Machine-learning estimates for possibly hypothetical materials

Crystal, Symmetry, System, Theory, Remark, Transition level above valence band (+1/0) [eV]
tetragonal zinc silicon arsenide, I-42d, yttrium substitutional on zinc (Y_Zn), ML-HSE06, further charges may be stable, 1.6
hexagonal K2RuO3, P6_3/m, fluorine substitutional on oxygen (F_O), ML-HSE06, further charges may be stable, 1.6
Zn2As2O7, C2/c, H on O's site, ML-HSE06, further charges may be stable, 3.0
monoclinic scandium tantalate, P2/c, oxygen vacancy defect (v_O), ML-HSE06, further charges may be stable, 4.1
trigonal ordered Mg0.5Zn0.5O, P3m1, manganese substitutional on zinc (Mn_Zn), ML-HSE06, further charges may be stable, 1.4
tetragonal ordered Al2CSe0.5S0.5, I-4, fluorine substitutional on sulfur (F_S), ML-HSE06, further charges may be stable, 2.2
cubic In4C3, I-43d, indium self-interstitial (In_i), ML-r2SCAN with HSE06 band edges, further charges may be stable, 0.6
monoclinic Ca2PtSnO6, P2_1/c, lanthanum substitutional on calcium (La_Ca), ML-r2SCAN with HSE06 band edges, further charges may be stable, 2.3
trigonal Hf2N2S, P-3m1, niobium substitutional on hafnium (Nb_Hf), ML-r2SCAN with HSE06 band edges, further charges may be stable, 1.6
tetragonal Ag2CdO4, I4_1/a, tin substitutional on oxygen (Sn_O), ML-r2SCAN with HSE06 band edges, further charges may be stable, 1.7
monoclinic Ga4TiO8, C2/m, carbon substitutional on oxygen (C_O), ML-HSE06, further charges may be stable, 2.9
monoclinic C9H13NO3, P2_1, tungsten substitutional on nitrogen (W_N), ML-HSE06, further charges may be stable, 2.7
orthorhombic C10H6Br2, Pnma, nitrogen substitutional on carbon (N_C), ML-r2SCAN+rVV10 with HSE06 band edges, further charges may be stable, 1.3
Yb2Zr5Bi2O16, P2221, Sr on Yb's site, ML-r2SCAN with HSE06 band edges, further charges may be stable, 0.5
C7H5CuN4S, P21/c, N vacancy, ML-r2SCAN with HSE06 band edges, further charges may be stable, 0.5
cubic ordered AlP0.25As0.75, P-43m, phosphorus-on-aluminum antisite defect (P_Al), ML-HSE06, further charges may be stable, 1.3
Ba2Y(CO3)2F3, Pbcn, Cl on O's site, ML-r2SCAN with HSE06 band edges, further charges may be stable, 4.0
monoclinic Ti3O3N2, Cm, manganese substitutional on titanium (Mn_Ti), ML-r2SCAN with HSE06 band edges, further charges may be stable, 1.2
tetragonal Cu2AlBSe4, I-4, zinc substitutional on copper (Zn_Cu), ML-HSE06, further charges may be stable, 2.2
tetragonal ordered CuIn0.5Al0.5Te2, I-42m, gallium substitutional on indium (Ga_In), ML-HSE06, further charges may be stable, 0.0
tetragonal ordered CsSb0.6As0.4, P4/mbm, barium substitutional on cesium (Ba_Cs), ML-r2SCAN+rVV10 with HSE06 band edges, further charges may be stable, 1.2
tetragonal In2GeSe, I-42d, antimony substitutional on germanium (Sb_Ge), ML-HSE06, further charges may be stable, 0.5
SnSe2, P-3m1, In on Sn's site, ML-DD-RSH-CAM, further charges may be stable, 0.4